# Predictions of a model fitted to DFT for materials that may not exist

We ran ML-HSE06+SOC on an InAlSb (81.25% In)/InAlSb (75% In) heterostructure, strained to GaSb (001) (remark: this method failed a lab check) and found that its Ev(first layer) - Ev(second layer) is 0.05 eV. When an In₀.₄₃₇₅Al₀.₃₁₂₅Ga₀.₂₅As/InP heterostructure, strained to GaSb (110) is calculated with ML-HSE06+SOC (remark: this method failed a lab check), the Ev(first layer) - Ev(second layer) is 0.27 eV. When an In₀.₂₅Ga₀.₇₅As₀.₄₃₇₅P₀.₅₆₂₅/InGaAs (43.75% In) heterostructure, strained to GaAs (001) is calculated with ML-HSE06+SOC (remark: this method failed a lab check), the Ev(first layer) - Ev(second layer) is -0.38 eV. We ran ML-HSE06+SOC on a Cd₀.₁₈₇₅Mg₀.₈₁₂₅S₀.₆₈₇₅Se₀.₃₁₂₅/In₀.₁₂₅Al₀.₈₇₅As₀.₆₂₅P₀.₃₇₅ heterostructure, strained to In₀.₃₁₂₅Ga₀.₆₈₇₅P (110) (remark: this method failed a lab check) and found that its Ev(first layer) - Ev(second layer) is -1.47 eV. We ran ML-HSE06+SOC on an AlAs/AlGaAs (43.75% Al) heterostructure, strained to Si (001) (remark: this method failed a lab check) and found that its Ev(first layer) - Ev(second layer) is -0.33 eV. When an AlGaN (62.5% Al)/In₀.₀₆₂₅Al₀.₈₁₂₅Ga₀.₁₂₅N heterostructure, strained to In₀.₁₈₇₅Al₀.₈₁₂₅N (0001) is calculated with ML-HSE06+SOC (remark: this method failed a lab check), the Ev(first layer) - Ev(second layer) is 0.12 eV. When an In₀.₆₂₅Al₀.₁₈₇₅Ga₀.₁₈₇₅As/InP heterostructure, strained to In₀.₆₈₇₅Al₀.₃₁₂₅As (001) is calculated with ML-HSE06+SOC (remark: this method failed a lab check), the Ev(first layer) - Ev(second layer) is 0.30 eV. We ran ML-HSE06+SOC on ZnS0.1875Te0.8125/GaAs0.4375Sb0.5625 on CdS0.4375Se0.5625(110) (remark: this method failed a lab check) and found that its Ev(first layer) - Ev(second layer) is -0.70 eV. When an AlGaP (18.75% Al)/InGaAs (50% In) heterostructure, strained to In₀.₀₆₂₅Ga₀.₉₃₇₅P (001) is calculated with ML-HSE06+SOC (remark: this method failed a lab check), the Ev(first layer) - Ev(second layer) is -0.95 eV. We ran ML-HSE06+SOC on an In₀.₂₅Al₀.₇₅As₀.₄₃₇₅Sb₀.₅₆₂₅/AlAsP (43.75% P) heterostructure, strained to AlAs₀.₉₃₇₅P₀.₀₆₂₅ (001) (remark: this method failed a lab check) and found that its Ev(first layer) - Ev(second layer) is 1.23 eV. We ran ML-HSE06+SOC on a Si₀.₆₅₆₂₅Ge₀.₃₁₂₅Sn₀.₀₃₁₂₅/SiGe (84.375% Ge) heterostructure, strained to Ge (001) (remark: this method failed a lab check) and found that its Ev(first layer) - Ev(second layer) is -0.25 eV. We ran ML-HSE06+SOC on a GaAsP (50% P)/Hg₀.₃₇₅Zn₀.₆₂₅S₀.₅Se₀.₅ heterostructure, strained to In₀.₀₆₂₅Al₀.₉₃₇₅As (001) (remark: this method failed a lab check) and found that its Ev(first layer) - Ev(second layer) is 0.63 eV. When an AlGaN (6.25% Al)/MgZnO (37.5% Mg) heterostructure, strained to ZnO (101̄0) is calculated with ML-HSE06+SOC (remark: this method failed a lab check), the Ev(first layer) - Ev(second layer) is 0.29 eV. We ran ML-HSE06+SOC on an InAsP (43.75% P)/ZnCdSe (50% Zn) heterostructure, strained to In₀.₉₃₇₅Ga₀.₀₆₂₅P (001) (remark: this method failed a lab check) and found that its Ev(first layer) - Ev(second layer) is 0.75 eV. We ran ML-HSE06+SOC on an In₀.₀₆₂₅Al₀.₀₆₂₅Ga₀.₈₇₅N/In₀.₂₅Al₀.₄₃₇₅Ga₀.₃₁₂₅N heterostructure, strained to AlN (0001) (remark: this method failed a lab check) and found that its Ev(first layer) - Ev(second layer) is 0.02 eV. We ran ML-HSE06+SOC on a ZnCdSe (50% Zn)/In₀.₆₂₅Al₀.₃₇₅As₀.₂₅P₀.₇₅ heterostructure, strained to InP (001) (remark: this method failed a lab check) and found that its Ev(first layer) - Ev(second layer) is -0.41 eV.